Machine-learning estimates, not calculations

| Formula | Case | Method | Result |
|---|---|---|---|
| GaN | +1 state of P interstitial, wurtzite | ML-predicted HSE06 | diffusion barrier 1.43 eV |
| 4H-SiC | Nb_Si–V_Si pair with charge +2 | ML-estimated r2SCAN | migration barrier 5.56 eV |
| germanium | vacancy-assisted Mg on Ge sites (with V_Ge) carrying total charge -1 | estimated r2SCAN | diffusion barrier 1.19 eV |
| bixbyite Y2O3 | -1 state of O-site P with an adjacent O vacancy | surrogate r2SCAN | hopping barrier for long-range diffusion 2.9 eV |